crystal	symmetry	system	method	remark	result
Ba2MgGe6O12N2	P-3	-	ML-HSE06	-	electronic polarisability 33 Å³ per formula unit
ordered Ta2.5Nb0.5C2	C2/m	-	ML-r2SCAN	-	hydrostatic bulk modulus 277 GPa
radium gadolinium zinc oxide (RaGd2ZnO5)	Pnma	T/K = 300	ML-r2SCAN	-	lattice thermal conductivity 2.8 W/(m K)
potassium vanadium oxide (KVO3)	Pbcm	T/K = 300	ML-r2SCAN	-	frequency below which heat is carried (90%) 629 cm-1
ordered ScAs0.75P0.25	P4132	Te_As defect, under the most favorable growth conditions for the defect	ML-r2SCAN+rVV10 with HSE06 band edges	further charges may be stable	formation energy with Fermi level at valence band top (charge 0) 0.6 eV
Ba3Al2TeO9	P63mc	-	ML-r2SCAN+U shifted to the HSE06 gap	-	onset of direct absorption at 1 per μm 5.1 eV
BaSrCaMgCu4O8	P-1	-	ML-r2SCAN shifted to the HSE06 gap	-	refractive index at 589 nm (along c) 2.0
W3Mo2O15	Pnma	-	ML-r2SCAN shifted to the HSE06 gap	-	birefringence at 589 nm 0.09